Machine-learning estimates, not calculations

crystal  method  remark  work of interfacial separation [J m-2]
R-3m Ba<sub>2</sub>NF(01-12) with a P6<sub>3</sub>/mcm Hf<sub>5</sub>Si<sub>3</sub>(0001) overlayer  estimated r2SCAN+rVV10  this method failed a lab check: work of separation  1.8
Fd-3m Fe<sub>3</sub>O<sub>4</sub>(110) with an Im-3m Ta(110) overlayer  estimated r2SCAN+rVV10  -  3.7
P4/nmm NdOBr(001) with an I4/mmm K<sub>2</sub>MgH<sub>4</sub>(001) overlayer  estimated r2SCAN+rVV10  -  0.2
P6<sub>3</sub>/mmc Co(10-10) with a Cmcm TaB(001) overlayer  estimated r2SCAN+rVV10  -  4.2
R-3m NaTmS<sub>2</sub>(0001) with a Fm-3m Au(111) overlayer  estimated r2SCAN+rVV10  this method failed a lab check: work of separation  0.5
Pm-3m MgAu(110) with a P6<sub>3</sub>/mmc Ti<sub>2</sub>GaN(10-10) overlayer  estimated r2SCAN+rVV10  -  1.3
Pm-3m FeRh(110) with a Pmn2<sub>1</sub> TaIrTe<sub>4</sub>(001) overlayer  estimated r2SCAN+rVV10  -  1.3
P4/nmm SrHCl(001) with a Pnma IrGe(001) overlayer  estimated r2SCAN+rVV10  this method failed a lab check: work of separation  0.3
Fm-3m YB<sub>12</sub>(111) with a Fm-3m Rh<sub>2</sub>P(111) overlayer  estimated r2SCAN+rVV10  -  3.4
Fm-3m Li<sub>2</sub>O(111) with a F-43m ZnTe(111)B overlayer  estimated r2SCAN+rVV10  -  0.4
P6<sub>3</sub>/mcm Ti<sub>5</sub>Si<sub>3</sub>(10-10) with a Pmmn Cu<sub>3</sub>Al(100) overlayer  estimated r2SCAN+rVV10  -  3.4
R32 Ni3Se2(10-11) on Pm-3n Mo3Ga(110)  estimated r2SCAN+rVV10  -  3.2